Estimates, from a fitted model

Table. ML-estimated volume per atom V₀ [Å³].
EuAsH3O4 | 11.9
Tl₃TaSe₄ | 30
CeInGa | 25
FeH12SeN4Cl2O2 | 10.5
KPdBr₃ | 30
Rb₃LuP₂O₈ | 15.8
orthorhombic Rb₂Sc₂As₂O₉ [No. 31] | 15.4
Cs0.31Ag0.69VS3 [C2/c] | 22
I₉PPd | 40
monoclinic RbBa₂As₃O₁₀ [No. 15] | 16.9
CaZrCuRuF₁₂ | 14.3
NaLaP2H2SeO7 | 13.6
H2W3AgO2N3 | 10.6
B₈H₃Na₃O₁₇Tl₄ | 12.5
KY₂Mn₂S₂O₅ | 15.7
Na₂IrBr₆ | 29